# Properties predicted by machine learning for materials that may not exist

| compound | symmetry | case | theory | result |
|---|---|---|---|---|
| Pd4Pt | R-3m, rhombohedral | - | ML-r2SCAN | average sound speed v_avg 2.36 km s⁻¹ |
| Na3La3TeS8 | R-3m | - | ML-r2SCAN | n-type DOS effective mass 1.20 m₀ |
| RbScTe2 | P63/mmc, hexagonal | neutral tellurium-site vacancy (V_Te) | ML-r²SCAN+rVV10 | vacancy-induced change in total magnetic moment 0.010 Bohr magnetons |
| SrIrPt2 | Pmmn, orthorhombic | - | ML-r2SCAN | lowest plasma frequency ω_p 1.11 eV |